Learned estimates of DFT results for materials that may not exist (not first-principles results)

formula; space group; system; method; remark; result
Cu(111) on Si-ended Mo3Si(110) (A15 structure); -; -; ML-r2SCAN+rVV10; this method failed a lab check; work of separation 3.19 J m-2
C2H6MnO6; C2/m; -; ML-r2SCAN+U+rVV10; -; shear modulus 11.2 GPa
La3Mg8SnN7; R3; -; ML-DFT-r2SCAN; -; formation energy per atom -0.94 eV atom⁻¹
AlPS4; P-42c; S-site Br; ML-DFT-HSE06; further charges may be stable; (+/0) donor level above the valence band 1.42 eV
Nb3Ga2 deposited on F-terminated diamond(110); -; -; ML-r2SCAN with HSE06 band edges; this method failed a lab check; barrier height ΦBn 0.79 eV
CaO5Sc2Sr; P21/m; -; ML-DFT-r2SCAN; without LO-TO splitting; highest optical phonon frequency at Γ 682 cm-1
BiCr8Cu7O32; P-1; -; ML-r2SCAN+U; -; bulk modulus B0 66 GPa
Ba2O21Se2Ta6; C2/m; Ba hopping between interstitial positions, ion charge: 2, path: the easiest; ML-r2SCAN on a learned potential's paths; -; activation energy for migration 4.26 eV